Task: estimate the ML-DFT (r2SCAN) result for the crystalline Tl3Ni–Al2O3 interface, with 7 O/nm² at the interface (remark: a learned potential made the glass).
Answer: unrelaxed work of separation 1.9 J/m2

Q: What does ML-DFT (r2SCAN) give for Co4GaGeSi3Tb3 (R3m)?
A: The heat of formation is -0.6 eV per atom.

Task: estimate the ML model of a learned potential result for amorphous Ga19Sb15Te66 (at.%).
Answer: mass density 5.6 g/cm3

Task: estimate the ML-r2SCAN+rVV10 result for Cl45DyK14Te7 (Fm-3m).
Answer: electron effective mass m* 1.2 mₑ

Task: estimate the ML-r2SCAN+rVV10 result for C18H14CuB8O8Se2 (P-1).
Answer: effective mass of a hole (m*_h) 7 mₑ

Q: What does ML-DFT (PBEsol) give for Bi3Ga2K10 (P6_3/mmc)?
A: The bulk modulus is 11 GPa.

Task: estimate the ML-r2SCAN+rVV10 result for SrSnBi (Cmcm).
Answer: intraband plasma frequency 4.9 eV

Task: estimate the ML-DFT (r2SCAN) result for the (101) surface of ScRu2Si2 (I4/mmm).
Answer: work function 4.2 eV

Task: estimate the ML model of the study of adsorption in HSE06+D4 (starting from r2SCAN's structures) result for GaN2Nb4(001) (Cmcm).
Answer: HCOO adsorption energy (HSE06+D4) -3.4 eV

Q: What does ML-hybrid DFT (HSE06) give for a native O interstitial in Ca3OS2 (P-3m1) (remark: further charges may be stable)?
A: The trap level E_t − E_v (0/+1) is 0.2 eV.

Q: What does ML-hybrid DFT (HSE06) give for Mo vacancy in Mo3SeO8 (P-1) (remark: further charges may be stable)?
A: The trap level E_t − E_v (0/+1) is 0.6 eV.

Q: What does ML-r2SCAN on a learned potential's paths give for Na migration by the interstitial mechanism in KNaY2Zr2O8 (P-421m) (charge: 2, path: the easiest)?
A: The migration barrier E_m is 0.5 eV.

Task: estimate the ML-hybrid DFT (HSE06) result for a Ga atom occupying an Al lattice site in Al5As3S3 (Pmm2) (remark: further charges may be stable).
Answer: trap level E_t − E_v (-1/0) 2.5 eV

Q: What does ML-DFT (r2SCAN) give for iodine in molybdenum at 400 K?
A: The ΔG_seg at grain boundaries is -1.8 eV.

Q: What does ML-hybrid DFT (HSE06) give for Eu2I5K (P2_1/c)?
A: The predicted E_g is 3.6 eV.

Q: What does ML-r2SCAN with HSE06 band edges give for Pt3Pb on O-terminated diamond(111) (remark: this method failed a lab check)?
A: The Schottky barrier height for electrons is 3.5 eV.

Q: What does ML-r2SCAN+rVV10 give for a CsO (011) (Immm)/Te (10-10) (P3_121) stack (remark: this method failed a lab check)?
A: The work per unit area to separate the interface into two free surfaces is 0.4 J/m2.

Task: estimate the ML-r2SCAN+U result for CuVF6 (P-1).
Answer: predicted E_g 1.2 eV

Q: What does ML-r2SCAN+rVV10 give for a KZnF3 (100) (Pm-3m)/Ba2NF (10-14) (R-3m) stack (remark: this method failed a lab check)?
A: The work per unit area to separate the interface into two free surfaces is 2.3 J/m2.

Q: What does ML-r2SCAN+rVV10 give for the Ni (111)–anti-CdI2-structured Ta2C (0001) interface (remark: this method failed a lab check)?
A: The reversible work per unit area to separate the interface into two free surfaces is 5.6 J/m2.

Task: estimate the ML-r2SCAN with HSE06's shift result for amorphous Hf80B20 oxynitride with 32% N (remark: a learned potential made the glass; this method failed a lab check).
Answer: predicted E_Tauc 3.8 eV

Q: What does ML-r2SCAN with HSE06 band edges give for TiRe on GaP(110) (remark: this method failed a lab check)?
A: The Schottky barrier height for electrons is 1.1 eV.

Task: estimate the ML-DFT (r2SCAN) result for a Sc3RuC4/AlGaSb2 (001) Schottky junction.
Answer: interface energy E_int 0.1 J/m2

Q: What does ML-r2SCAN+rVV10 give for the (001) surface of KNaMg3O4 (P-4m2)?
A: The γ_surf is 0.6 J/m2.